# Values estimated by a neural network for possibly hypothetical materials

[ML-r2SCAN+rVV10] K6MnS4 in #186 (remark: without LO-TO splitting): top zone-centre optical mode = 272 cm⁻¹
[ML-DFT-r2SCAN] Sr2Be2Al2O7 in #166 (remark: without LO-TO splitting): top zone-centre optical mode = 1050 cm⁻¹
[ML-DFT-HSE06] LaBO3 in #90 (remark: without LO-TO splitting): top zone-centre optical mode = 1294 cm⁻¹
[ML-r2SCAN+U] MnSbAsO6 in #15 (remark: without LO-TO splitting): top zone-centre optical mode = 711 cm⁻¹
[ML-PBEsol+U] Ba3ZnIrO6 in #15 (remark: without LO-TO splitting): top zone-centre optical mode = 616 cm⁻¹
[ML-DFT-r2SCAN] LiLuF4 in #141 (remark: without LO-TO splitting): top zone-centre optical mode = 525 cm⁻¹
[ML-r2SCAN+rVV10] Zn2In2Se5 in #164 (remark: without LO-TO splitting): top zone-centre optical mode = 265 cm⁻¹
[ML-DFT-r2SCAN] TiTaSi in #62 (remark: without LO-TO splitting): top zone-centre optical mode = 416 cm⁻¹